Rough figures, taken from calculations and perturbed at random

ferroelectric orthorhombic hafnia, F_O–C_O complex by approximate HSE06 -> pairing energy (energy released on pairing) for C_O³⁺ + F_O¹⁺ -> (C_O–F_O)⁴⁺ -0.09 eV